Surrogate-model predictions

- R32 Ni3S2(10-11) on Fm-3m Al(110): surrogate r2SCAN+rVV10 work of separation 1.91 J/m²
- C2/m TaSb₂ (101̄) on top of Pnma GeSe (100): surrogate r2SCAN+rVV10 (remark: this method failed a lab check: work of separation) work of separation 0.45 J/m²
- R3̄m Bi (0001) on top of R3̄m KLaS₂ (101̄1): surrogate r2SCAN+rVV10 (remark: this method failed a lab check: work of separation) work of separation 0.3 J/m²
- P6/mmm TaB₂ (101̄2) on top of R3̄m BaSiF₆ (112̄0): surrogate r2SCAN+rVV10 (remark: this method failed a lab check: work of separation) work of separation 0.92 J/m²